Surrogate-model predictions for known or invented materials (not first-principles results):

With ML-r2SCAN, we obtain for AcTa2Ti2Co3Au9 [C222] a modulus of elasticity of 126 GPa.